Machine-learning estimates, not calculations

baddeleyite-type hafnium oxide, Fe<sub>i</sub>-Si<sub>Hf</sub> associate / ML-estimated HSE06 (remark: shallow levels aren't counted) / charge-state transition level (0/1+) under the CBM 2.12 eV